compound  method  remark  n-type SBH [eV]
rhombohedral Al₂O₃(0001) covered by Fe₃C(010)  ML-r2SCAN+rVV10 with HSE06 band edges  this method failed a lab check  4.24
Zr₃N₄(100) covered by ScAl₃(111)  ML-r2SCAN+rVV10 with HSE06 band edges  this method failed a lab check  0.11
Sb₂TeSe₂(0001) covered by Ni₃Si(100)  ML-r2SCAN+rVV10 with HSE06 band edges  this method failed a lab check  -0.12
SrBi₂Ta₂O₉(100) covered by Pd₄S(100), lattice match 2  ML-r2SCAN+rVV10 with HSE06 band edges  this method failed a lab check  0.95
BaS(110) covered by Ir(110)  ML-r2SCAN+rVV10 with HSE06 band edges  this method failed a lab check  0.60
P63/mmc Ta4AlC3(0001) on P4/nmm BaHI(001)  ML-r2SCAN+rVV10 with HSE06 band edges  this method failed a lab check  0.97
Sr₃Ti₂O₇(001) covered by HoS(100)  ML-r2SCAN+rVV10 with HSE06 band edges  this method failed a lab check; 4f levels left out  -0.04
ZnSb₂O₆(100) covered by Nb(100)  ML-r2SCAN+rVV10 with HSE06 band edges  this method failed a lab check  -0.60
PbZrO₃(001) covered by TaN(10-10) [P-6m2]  ML-r2SCAN+rVV10 with HSE06 band edges  this method failed a lab check  1.04
P4/mmm FePt(001) on P63/mmc SrAgP(10-10)  ML-r2SCAN+rVV10 with HSE06 band edges  this method failed a lab check  1.02
Cmcm Hf3AlN(001) on R-3m RbLuSe2(0001), fit 2  ML-r2SCAN+rVV10 with HSE06 band edges  this method failed a lab check  2.67
Pm-3m ThTe(110) on I-4 ZnAl2Se4(100)  ML-r2SCAN+rVV10 with HSE06 band edges  this method failed a lab check  0.92
InSe(0001) [P-6m2] covered by Pr(0001)  ML-r2SCAN+rVV10 with HSE06 band edges  this method failed a lab check; 4f levels left out  0.69
Fm-3m YSb(100) on Cmc21 Bi2GeO5(100)  ML-r2SCAN+rVV10 with HSE06 band edges  this method failed a lab check  0.48
Cmcm YGe(001) on P21/c SrBiO3(10-1)  ML-r2SCAN+rVV10 with HSE06 band edges  this method failed a lab check  -0.19
Fd-3m LiGa(111) on P3121 GaPO4(10-10), fit 2  ML-r2SCAN+rVV10 with HSE06 band edges  this method failed a lab check  0.82
Zn₂PN₃(100) covered by Cu(111)  ML-r2SCAN+rVV10 with HSE06 band edges  this method failed a lab check  2.27
AlN(11-20) covered by TiC(100)  ML-r2SCAN+rVV10 with HSE06 band edges  this method failed a lab check  3.06
LaCuOS(001) covered by Ho(10-10)  ML-r2SCAN+rVV10 with HSE06 band edges  this method failed a lab check; 4f levels left out  1.30
MoSe₂(0001) covered by Nb₂B₃(010)  ML-r2SCAN+rVV10 with HSE06 band edges  this method failed a lab check  0.51
NaMgF₃(010) covered by ScPt(110)  ML-r2SCAN+rVV10 with HSE06 band edges  this method failed a lab check  2.37
Ba₂SnO₄(001) covered by Ta(111)  ML-r2SCAN+rVV10 with HSE06 band edges  this method failed a lab check  0.21
Fd-3m LiZn(100) on F-43m BP(110)  ML-r2SCAN+rVV10 with HSE06 band edges  this method failed a lab check  1.29
Ag₂BaSnSe₄(010) covered by SrPd₂(100)  ML-r2SCAN+rVV10 with HSE06 band edges  this method failed a lab check  0.58